Crystal & Functional & Remark & EF − Ev at the interface [eV] \\
\hline
P42/mnm RuO2(110) on I4/mmm Ba2SnO4(001) & ML-r2SCAN+rVV10 with HSE06 band edges & this method failed a lab check & 1.3 \\
C15 LuIr2(111) on top of α-SnWO4(010) & ML-r2SCAN+rVV10 with HSE06 band edges & this method failed a lab check & 1.7 \\
rhombohedral bismuth(0001) on top of PbW2O6(010) (P21/c) & ML-r2SCAN+rVV10 with HSE06 band edges & this method failed a lab check & 1.3 \\
L12 trinickel silicide (110) on top of sillenite Bi12GeO20(110) & ML-r2SCAN+rVV10 with HSE06 band edges & this method failed a lab check & 2.2 \\
cubic scandium trialuminide (110) on top of hexagonal boron nitride (0001) & ML-r2SCAN+rVV10 with HSE06 band edges & this method failed a lab check & 4.0 \\
P-6m2 TaN(11-20) on R3m InSe(0001) & ML-r2SCAN+rVV10 with HSE06 band edges & this method failed a lab check & 0.7 \\
bcc sodium(110) on top of trigonal CaMg2As2(10-11) & ML-r2SCAN+rVV10 with HSE06 band edges & this method failed a lab check & 1.3 \\
Fm-3m Au(100) on Pa-3 MgTe2(100) & ML-r2SCAN+rVV10 with HSE06 band edges & this method failed a lab check & 0.7 \\
cubic FeNi3(110) on top of trigonal SrZn2P2(0001) & ML-r2SCAN+rVV10 with HSE06 band edges & this method failed a lab check & 0.8 \\
hexagonal LaCu2(0001) on top of orthorhombic AlGaN2(100) [wurtzite (11-20)] & ML-r2SCAN+rVV10 with HSE06 band edges & this method failed a lab check & 2.3 \\
rhombohedral Bi3Se4(0001) on top of orthorhombic Sr3GeO(010) & ML-r2SCAN+rVV10 with HSE06 band edges & this method failed a lab check & -0.2 \\
C15 YRh2(110) on top of antifluorite beryllium carbide (111), coincidence cell 2 & ML-r2SCAN+rVV10 with HSE06 band edges & this method failed a lab check & 0.7 \\
I4/mcm Ta2Ni(211) on C2/c SrSiO3(10-1) & ML-r2SCAN+rVV10 with HSE06 band edges & this method failed a lab check & 4.9 \\
hexagonal AuSn(10-11) on top of cubic strontium selenide (100) & ML-r2SCAN+rVV10 with HSE06 band edges & this method failed a lab check & 1.7 \\
cubic BaNbO3(110) on top of tetragonal BST50(100) [perovskite (110)] & ML-r2SCAN+rVV10 with HSE06 band edges & this method failed a lab check & 3.2 \\
cubic titanium nitride (100) on top of orthorhombic YCuS2(101) & ML-r2SCAN+rVV10 with HSE06 band edges & this method failed a lab check & 2.1 \\
L12 ScRh3(110) on top of hexagonal sodium peroxide (10-10) & ML-r2SCAN+rVV10 with HSE06 band edges & this method failed a lab check & 2.7 \\
P42/mnm IrO2(110) on Fm-3m SrSe(100) & ML-r2SCAN+rVV10 with HSE06 band edges & this method failed a lab check & 1.0 \\
P41212 Ti5Si4(001) on Pnma PbBi2S4(001), fit 2 & ML-r2SCAN+rVV10 with HSE06 band edges & this method failed a lab check & 1.4 \\
fcc gold(111) on top of tetragonal germanium dioxide (100), coincidence cell 2 & ML-r2SCAN+rVV10 with HSE06 band edges & this method failed a lab check & 3.9 \\
fcc aluminum(111) on top of tetragonal barium orthostannate (001) & ML-r2SCAN+rVV10 with HSE06 band edges & this method failed a lab check & 4.0 \\
fcc copper(111) on top of cubic gallium antimonide (110) & ML-r2SCAN+rVV10 with HSE06 band edges & this method failed a lab check & 0.3 \\
P63/mmc NbSe2(0001) on P63mc ZnO(10-10) & ML-r2SCAN+rVV10 with HSE06 band edges & this method failed a lab check & 1.1 \\
β-Ta2N(11-2-1) on top of monoclinic Zn3Mo2O9(001) & ML-r2SCAN+rVV10 with HSE06 band edges & this method failed a lab check & 3.3 \\
hexagonal ruthenium(10-10) on top of cubic cadmium fluoride (111) & ML-r2SCAN+rVV10 with HSE06 band edges & this method failed a lab check & 4.8 \\
P6/mmm SrAg5(10-10) on P42/mnm ZnF2(101) & ML-r2SCAN+rVV10 with HSE06 band edges & this method failed a lab check & 5.3 \\
P63/mmc Ti2AlN(0001) on P-3m1 CaZn2N2(0001) & ML-r2SCAN+rVV10 with HSE06 band edges & this method failed a lab check & 1.2 \\
cubic vanadium dihydride (111) on top of trigonal praseodymium oxysulfide (0001) & ML-r2SCAN+rVV10 with HSE06 band edges & this method failed a lab check; 4f levels left out & 2.6 \\
hexagonal lanthanum(0001) on top of orthorhombic indium(I) iodide (010) & ML-r2SCAN+rVV10 with HSE06 band edges & this method failed a lab check & 1.0 \\
cubic vanadium nitride (100) on top of β-Zr2N2S(0001) & ML-r2SCAN+rVV10 with HSE06 band edges & this method failed a lab check & 1.4 \\
Fm-3m Pt(111) on C2/c CaAl4O7(11-1) & ML-r2SCAN+rVV10 with HSE06 band edges & this method failed a lab check & 2.6 \\
fcc palladium(111) on top of rhombohedral RbLaO2(10-14) & ML-r2SCAN+rVV10 with HSE06 band edges & this method failed a lab check & 2.1 \\